Sr5Au2O8 (I4/mmm) by ML-r2SCAN -> first-moment Debye temperature 518 K
N<sub>2</sub>ZnZr (R-3m) by ML-r2SCAN -> first-moment Debye temperature 628 K
lead manganite (P4mm) by ML-r2SCAN -> first-moment Debye temperature 611 K
CaS<sub>2</sub>Tl<sub>2</sub> (R-3m) by ML-r2SCAN -> first-moment Debye temperature 242 K
BiCl<sub>12</sub>Rb<sub>4</sub>Sb (I4<sub>1</sub>/amd) by ML-r2SCAN+rVV10 -> first-moment Debye temperature 252 K
Mg<sub>4</sub>S<sub>4</sub>SeZn (Imm2) by ML-r2SCAN -> first-moment Debye temperature 440 K
Hf4Mn3Ge2O18 (P3) by ML-r2SCAN+U -> first-moment Debye temperature 779 K
KMgO<sub>7</sub>P<sub>2</sub> (C2) by ML-r2SCAN -> first-moment Debye temperature 886 K
Cu<sub>6</sub>O<sub>8</sub>Sr (Fm-3m) by ML-r2SCAN -> first-moment Debye temperature 648 K
AgGaSeTe (Cc) by ML-r2SCAN+rVV10 -> first-moment Debye temperature 244 K
Ba2CrVO6 (Fm-3m) by ML-r2SCAN+U -> first-moment Debye temperature 616 K
W7MoS16 (P-6m2) by ML-r2SCAN+rVV10 -> first-moment Debye temperature 546 K
cobalt mononitride (F-43m) by ML-r2SCAN -> first-moment Debye temperature 700 K
AlGaO<sub>5</sub>Si (Pnma) by ML-r2SCAN -> first-moment Debye temperature 947 K
BaRhSi (P2<sub>1</sub>3) by ML-r2SCAN -> first-moment Debye temperature 312 K
H<sub>18</sub>Sb<sub>3</sub>Tl (P-3) by ML-r2SCAN+rVV10 -> first-moment Debye temperature 1784 K
Ga<sub>2</sub>Ge<sub>3</sub>O<sub>12</sub>Sr<sub>3</sub> (Ia-3d) by ML-r2SCAN -> first-moment Debye temperature 703 K
NaBO2 (R-3c) by ML-r2SCAN -> first-moment Debye temperature 1018 K
As<sub>2</sub>Ca<sub>2</sub>CdCl<sub>2</sub>Mg (P3m1) by ML-r2SCAN -> first-moment Debye temperature 298 K
C<sub>2</sub>H<sub>2</sub>N<sub>8</sub>O<sub>3</sub>Pb (C2/c) by ML-r2SCAN+rVV10 -> first-moment Debye temperature 1514 K
NASICON sodium dizirconium tris(phosphate) by ML-r2SCAN -> first-moment Debye temperature 911 K
SrCa3HfO6 (C2) by ML-r2SCAN -> first-moment Debye temperature 566 K
MgNiO<sub>6</sub>Pt<sub>2</sub> (Cmmm) by ML-r2SCAN+U -> first-moment Debye temperature 797 K
CdS<sub>4</sub>U (Cmmm) by ML-r2SCAN -> first-moment Debye temperature 348 K